Calculated results with some random noise added

Compound	Symmetry	Case	Theory	Remark	Result
wurtzite AlN	P63mc	C on N's site next to Ga on Al's site	approximate DFT-HSE06	-	(0/-1) thermodynamic transition level below the conduction band edge 4.17 eV
baddeleyite-type HfO2	-	H–Sr complex (H(i)–Sr(Hf))	approximate DFT-HSE06	the host may rearrange around Sr_Hf–H_i(+2); a lower state of Sr_Hf–H_i(+2) may be missing; the host may rearrange around Sr_Hf–H_i(+1)	(+2/+1) thermodynamic transition level below the conduction band edge 5.44 eV